{"formula": "film of β-PbF2(110) on tetragonal CuAlS2(110)", "xc": "ML-r2SCAN+rVV10 with HSE06 band edges", "valence offset (film less substrate) [eV]": -2.55}
{"formula": "O5RuSr2Zn", "sg": "No. 36", "xc": "ML-r2SCAN meta-GGA", "formation energy [eV/atom]": -2.12}
{"formula": "Mg0.3125Hg0.6875Se/In0.1875Al0.8125As0.25Sb0.75 heterojunction, pseudomorphic on GaSb(001)", "xc": "ML-HSE06 + SOC", "remark": "this method failed a lab check", "electron barrier from the first layer into the second [eV]": 1.47}
{"formula": "a-SiO2/a-HfO2 interface with Nb–Te oxide interlayer (cation ratio 75:25)", "xc": "ML-r2SCAN meta-GGA", "remark": "a learned potential made the glass; this method failed a lab check; the HfO2 is largely crystalline", "threshold shift [V]": -0.476}